## InTh4As2C3 in P4mm, No. 99
ML-r2SCAN+rVV10 results
ħω_p: 2.62 eV